ML estimates for real and hypothetical materials (not calculations)

K₂ZrI₂Cl₄ [C2/m]
functional: ML-r2SCAN + spin-orbit coupling
conduction-band spin-splitting coefficient α: 0.0000 eV Å

PtCu₄Ge [P4/mmm]
functional: ML-DFT (r2SCAN)
remark: probably metallic, and in good metals electrons carry most of the heat
lower limit of lattice thermal conductivity: 0.810 W/mK

Na2GeSO6 [P-31c], at 300 K
functional: ML-DFT (r2SCAN)
% of heat-carrying phonon scattering from 4ph processes: 9.7

Ca₂ZnAsN [P2₁/m]
functional: ML-r2SCAN and r2SCAN+rVV10
electronic contribution to the polarizability: 16.4 Å³ per formula unit

La₂ZnCuSn₂ [Pmmm]
functional: ML-DFT (r2SCAN)
mean sound speed: 2.72 km s⁻¹

AcSiS₃ [P2₁/c]
functional: ML-r2SCAN+rVV10 shifted to the HSE06 gap
long-wavelength refractive index: 2.34

SrMnCl₄ [I4₁/amd]
functional: ML-r2SCAN+U+rVV10
effective mass of electrons in the (001) plane: 2.58 m_0

CuAu (101) on a monazite-type LaPO₄ (010) substrate
functional: ML-r2SCAN+rVV10
remark: this method failed a lab check
Young–Dupré contact angle: 126 deg

AlRh₂Ge₂ [I4/mmm]
functional: ML-DFT (r2SCAN)
DOS at the Fermi level (SOC included): 0.369 per eV per atom

MgPt₄In [Cmmm]
functional: ML-DFT (r2SCAN)
reflectivity at 450 nm: 54.8 %

RbLiH₂Cl₄ [I422]
functional: ML-DFT (r2SCAN)
predicted direct band gap: 6.26 eV

SmNb₃C₄ [Cmmm]
functional: ML-DFT (r2SCAN)
mean interband ε″ (800–2500 nm): 20.6

Fr4ZnCdSiGeTe8 [P1]
functional: ML-DD-r2SCANH with spin-orbit coupling
offset of the lowest direct gap above the band gap computed with DD-r²SCANH: 0.056 eV

interface of GaP₀.₃₇₅As₀.₆₂₅ with In₀.₂₅Al₀.₃₇₅Ga₀.₃₇₅P, (001) orientation, at the in-plane lattice constant of GaAs
functional: ML-HSE06 + spin-orbit coupling
predicted band gap Eg of GaAs₀.₆₂₅P₀.₃₇₅: 1.61 eV

Na₂Cu₄S₃ [C2/m], As_{S}
functional: ML-r2SCAN with HSE06 band edges
remark: further charges may be stable
acceptor level (0/-1) below Ec: 0.67 eV

NiSnS₂ [Pmm2]
functional: ML-r2SCAN+rVV10
E_form (SOC): -0.39 eV atom⁻¹